1. a-Fe0.67Al0.2B0.13: ML-DFT (r2SCAN) (remark: a learned potential made the glass) density 6.4 g/cm³
2. cubic Sc2Cr3In3Pd4(110) (Fm-3m): ML-DFT (r2SCAN) work function 4.1 eV